Provenance: each value below was estimated by a machine-learned model emulating the named method, and none was calculated or measured. Some random noise has been added.

Note on the Mg(0001)/W-ended tungsten carbide-type WC(0001) interface with O at a coverage of 1.29 ML (remark: this method has passed no lab check, and failed one on pairs that react): interfacial work of separation with surrogate r2SCAN+rVV10 is about 1.33 J/m2.
Result for a film of Pd(111) on S-ended Ti2SC(0001) (211 MAX structure) with 9.7 B atoms per square nanometre at the interface (remark: this method has passed no lab check, and failed one on pairs that react), surrogate r2SCAN+rVV10 level, relaxed separation energy per unit area: 1.77 J/m².
With the surrogate r2SCAN+rVV10 functional, the relaxed work of separation for an overlayer of Pt(001) on O-ended PdCoO2(0001) (delafossite structure) with Mg impurities at 7.3e14 cm⁻² at the buried interface (remark: this method has passed no lab check, and failed one on pairs that react) works out to about 3.67 J/m².
According to surrogate r2SCAN+rVV10, the relaxed separation energy per unit area for the Ni(111)/TaN(001) (rock salt structure) junction incorporating 12.5 F atoms per square nanometre (remark: this method has passed no lab check, and failed one on pairs that react) equals about 0.8 J/m2.
The relaxed separation work for the Rh(111)/Li2CO3(001) (zabuyelite structure) stack with F at a coverage of 0.31 ML between the layers (remark: not checked against measurements), according to surrogate r2SCAN, is 0.3 J/m2.
Turning to Al3Sc(111) on B-ended aluminium diboride-type VB2(0001) with 5.2e14 B atoms per square centimetre trapped beneath the film (remark: this method has passed no lab check, and failed one on pairs that react), the surrogate r2SCAN+rVV10 relaxed separation energy per unit area amounts to 2.51 J/m².
Surrogate r2SCAN+rVV10 puts the relaxed interfacial work of separation for a film of Sn(100) on lithium niobate-type LiNbO3(11-20) with a sheet density of 5.7e14 Cl atoms per cm² at the interface (remark: this method failed a lab check: a work of adhesion's change between two substrates) at 0.81 J/m2.
Using surrogate r2SCAN, we find that the work of separation (relaxed, with the impurity staying on whichever surface gives the lower energy) for the Ag(001)/MoO2(100) (tugarinovite structure) stack with Si at a coverage of 0.70 ML between the layers (remark: not checked against measurements) is about 1.3 J/m2.
Using surrogate r2SCAN, we find that the work of separation (relaxed, with the impurity staying on whichever surface gives the lower energy) for HfO2(-111) (baddeleyite structure) covered first with a sheet density of 1.4e15 H atoms per cm² and then with Rh(001) (remark: not checked against measurements) is 0.27 J/m².
Within surrogate r2SCAN+rVV10, the relaxed adhesion energy (work per area to split the interface, minimized over which surface keeps the impurity) for the Al3Sc(111)/B-ended aluminium diboride-type HfB2(0001) boundary decorated with Cl at a dose of 1.2e15 cm^-2 (remark: this method has passed no lab check, and failed one on pairs that react) comes to 0.8 J/m2.
Surrogate r2SCAN | the Mg(0001)/B-ended ScB2(11-21) (aluminium diboride structure) interface with a sheet density of 4.0e14 O atoms per cm² (remark: not checked against measurements) | relaxed separation energy per unit area | about 2.7 J/m2
[surrogate r2SCAN+rVV10] The work of separation for the Mo(110)/KCl(001) (rock salt structure) interface with O at 3/4 monolayer coverage (remark: this method failed a lab check: a work of adhesion's change between two substrates) is 0.5 J/m2.
For the Cd(0001)/lithium niobate-type LiTaO3(11-20) interface after the addition of F at an areal density of 6.2 nm^-2 (remark: this method failed a lab check: a work of adhesion's change between two substrates), surrogate r2SCAN+rVV10 gives the relaxed work of adhesion as about 1.4 J/m2.
The relaxed separation energy per unit area that surrogate r2SCAN assigns to Ag(111) deposited over 6.3e14 atoms/cm² of Mg on Ti-ended Ti5Si3(0001) (Mn5Si3 structure) (remark: not checked against measurements) is 2.4 J/m2.
The predicted relaxed separation work for the Na(110)/SnO(001) (litharge structure) interface after the addition of 7.8 atoms of Si per square nanometre (remark: not checked against measurements), using surrogate r2SCAN, is about 0.1 J/m².
When Os(0001) bonded to HfO2(101) (tetragonal zirconia structure) with N at an areal density of 6.7 nm^-2 in between (remark: not checked against measurements) is treated with surrogate r2SCAN, the work of separation is about 0.49 J/m².
Modelling La-ended La2SiO5(010) (X1 oxyorthosilicate structure) covered first with B at a dose of 9.7e14 cm^-2 and then with Pt(111) (remark: this method failed a lab check: a work of adhesion's change between two substrates) with surrogate r2SCAN+rVV10, one finds that the relaxed work of adhesion is about 2.3 J/m².
